Estimated by a model fitted to DFT

1. P4/mmm BaNb<sub>4</sub>O<sub>6</sub>(100) on top of C2/m Ga<sub>2</sub>O<sub>3</sub>(100): surrogate r2SCAN+rVV10 (remark: this method failed a lab check: work of separation) work of separation 2.48 J/m2
2. I-42d ZnSnP2(110) on Cmc21 BaMgF4(010): surrogate r2SCAN+rVV10 work of separation 0.63 J/m2
3. Fm-3m PrH<sub>2</sub>(111) on top of Pmmn RuB<sub>2</sub>(100): surrogate r2SCAN+rVV10 work of separation 2.45 J/m2
4. P63/mmc VP(10-10) on Fm-3m Cu(100): surrogate r2SCAN+rVV10 work of separation 2.64 J/m2
5. Fm-3m ScSe(100) on top of Fm-3m Li<sub>3</sub>Sb(110): surrogate r2SCAN+rVV10 (remark: this method failed a lab check: work of separation) work of separation 0.61 J/m2
6. Cmcm LaRh(111) on top of Pm-3m NbO(100): surrogate r2SCAN+rVV10 work of separation 2.74 J/m2
7. Pnma NiSi(111) on P-3m1 MgCl2(0001): surrogate r2SCAN+rVV10 (remark: this method failed a lab check: work of separation) work of separation 0.37 J/m2
8. I4<sub>1</sub>/amd Zr<sub>9</sub>S<sub>2</sub>(001) on top of Fm-3m NbN(100): surrogate r2SCAN+rVV10 work of separation 3.53 J/m2
9. R-3m CdCl<sub>2</sub>(0001) on top of C2/c NdNbO<sub>4</sub>(22-1): surrogate r2SCAN+rVV10 work of separation 0.56 J/m2
10. Pm-3m PrCd(100) on I4/mcm Ta5Ge3(110): surrogate r2SCAN+rVV10 work of separation 2.95 J/m2
11. Fd-3m SrPd<sub>2</sub>(111) on top of Cmc2<sub>1</sub> Mg<sub>2</sub>PN<sub>3</sub>(100): surrogate r2SCAN+rVV10 (remark: this method failed a lab check: work of separation) work of separation 1.18 J/m2
12. Im-3m Li(110) on top of I4/mcm V<sub>5</sub>Si<sub>3</sub>(100): surrogate r2SCAN+rVV10 work of separation 2.21 J/m2
13. film of Mo(110) on PdSi(111): surrogate r2SCAN+rVV10 (remark: this method has passed no lab check, and failed one on pairs that react) work of separation 3.96 J/m2
14. P42/n Zr3Ge(100) on Pm-3m ScPt3(100): surrogate r2SCAN+rVV10 work of separation 4.77 J/m2
15. I4/mcm W5Si3(100) on Fd-3m MgCu2(100): surrogate r2SCAN+rVV10 work of separation 3.35 J/m2
16. P63/mmc Ti2AlC(0001) on Imm2 SrSi6N8(010): surrogate r2SCAN+rVV10 (remark: this method failed a lab check: work of separation) work of separation 3.63 J/m2
17. Pm-3m TaIr3(100) on Pm-3m YZn(110): surrogate r2SCAN+rVV10 work of separation 4.51 J/m2
18. P-3m1 ZrTe<sub>2</sub>(0001) on top of Fm-3m Li<sub>2</sub>S(110): surrogate r2SCAN+rVV10 (remark: this method failed a lab check: work of separation) work of separation 0.27 J/m2
19. P2<sub>1</sub>/m TaSe<sub>3</sub>(001) on top of P6/mmm YSi<sub>2</sub>(11-20): surrogate r2SCAN+rVV10 work of separation 0.72 J/m2
20. P2<sub>1</sub>/c As<sub>2</sub>S<sub>3</sub>(010) on top of Immm CsO(010): surrogate r2SCAN+rVV10 work of separation 0.42 J/m2
21. P6<sub>3</sub>/mmc Ti<sub>3</sub>Al(0001) on top of P4/mmm TaRu(101): surrogate r2SCAN+rVV10 work of separation 4.45 J/m2
22. Cmcm ScSi(111) on top of Pm-3m LuMg(110): surrogate r2SCAN+rVV10 work of separation 2.14 J/m2
23. Ag(111) on Sn-ended CaSnO3(010) (orthorhombic perovskite structure): surrogate r2SCAN+rVV10 (remark: this method failed a lab check: a work of adhesion's change between two substrates) work of separation 1.22 J/m2
24. Pm-3m LaCd(111) on Fm-3m HfO2(111): surrogate r2SCAN+rVV10 (remark: this method failed a lab check: work of separation) work of separation 1.18 J/m2